amorphous Ge58Al37Zr5 oxide was studied in ML-r²SCAN (remark: a learned potential made the glass), where its ε_s equals 8.

Within ML-r²SCAN with HSE06 band edges, AlGaN2 (0001) covered by Mg2Au (remark: this method failed a lab check) is found to have a barrier height Φ_Bn of 1.7 eV.

Within ML-r²SCAN, IrSr2Ge [R3m] is found to have an incompressibility of 30 GPa.

a-La0.34Al0.33Hf0.33O1.665 was studied in ML-r²SCAN+rVV10 (remark: a learned potential made the glass), where its dens. equals 6.5 g/cm^3.

The (21-30) surface plane of hexagonal InDyO3 (from the bulk band edges) was studied in ML-HSE (remark: 4f levels left out), where its ionization potential equals 6.5 eV.

LaSi2N3Cl2 [R32] was studied in ML-HSE, where its estimated band gap equals 4.6 eV.

Within an ML model of the study of a defect (r²SCAN+rVV10, against HSE06's band edges), H in an interstitial position in ordered In0.875Ga0.125P [F-43m] (remark: further charges may be stable) is found to have a defect formation energy at mid-gap under the most favorable growth conditions of 1.5 eV.

The dilute limit of Bi doping in fcc Ag was studied in ML-r²SCAN, where its heat of solution with respect to the pure elemental solute equals 0.6 eV.

Within ML-r²SCAN+rVV10 with HSE06 band edges, Cu2CdSiSe4 (010) [Pmn21] with a Cr2AlC (0001) [P63/mmc] overlayer (remark: this method failed a lab check) is found to have a barrier height Φ_Bn of 0.6 eV.

amorphous silicon aluminum lanthanum oxynitride (Al/(Si+Al+La) = 0.21, La/(Si+Al+La) = 0.06, N/(N+O) = 0.1) was studied in ML-r²SCAN (remark: a learned potential made the glass), where its energy of formation per atom equals -2.8 eV/atom.

Within ML-r²SCAN, Y2Pd3Si2 [C2/m] is found to have a free-carrier plasma frequency of 3.5 eV.

LuLaO3 [Pnma] was studied in ML-r²SCAN, where its κ_L (avg., isotopically pure, 300 K, r2SCAN-BTE) equals 2.8 W m⁻¹ K⁻¹.

The (10-10) surface plane of Bi3Ba2Ge3 [P-6m2] was studied in ML-r²SCAN, where its specific surface energy equals 0.3 J/m2.

A Ge-for-As substitution in MgAs2 [I4122] (optimal growth conditions for forming the defect) was studied in ML-r²SCAN with HSE06 band edges (remark: further charges may be stable), where its defect formation energy E^f for a mid-gap Fermi level equals 1.4 eV.

Si0.71875Ge0.28125/Si0.59375Ge0.40625 on Si0.75Ge0.25(110) was studied in ML-HSE06 + SOC (remark: this method failed a lab check), where its valence band offset E_v(Si0.71875Ge0.28125) − E_v(Si0.59375Ge0.40625) equals -0.1 eV.

Within ML-HSE, Ti2B3Rh5Se7O9 [C2/m] is found to have an estimated band gap of 1.1 eV.

Within ML-r²SCAN+rVV10 with HSE06 band edges, PbF2 (110) [Fm-3m] with a TiH2 (101) [I4/mmm] overlayer (remark: this method failed a lab check) is found to have a barrier height Φ_Bn of 1.4 eV.

Zr5Te4 on O-terminated diamond(111) was studied in ML-r²SCAN, where its interface energy per unit area equals -5.6 J/m2.

GaTl7Te4Se16 [I-4] was studied in ML-r²SCAN+rVV10, where its E_form equals -0.3 eV/atom.

Within ML-HSE, Ti8Cu7SrO24 [I-4m2] is found to have an estimated band gap of 3.1 eV.

Ca2Al2SiO7 [P21] was studied in ML-HSE, where its electronic part of the relative permittivity (ε_el) equals 2.7.

Within ML-r²SCAN with HSE06 band edges, a Si-for-P substitution in SrP3 [C2/m] (remark: further charges may be stable) is found to have a charge-state transition level (0/-1) referenced to the VBM of 0.1 eV.

Within ML-r²SCAN, amorphous Si54Mo28Ta18 oxide (remark: a learned potential made the glass) is found to have an estimated band gap E_g including band-tail states of 3.3 eV.

Hf3Si2 [P4/mbm] was studied in ML-r²SCAN, where its free-carrier plasma frequency equals 3.7 eV.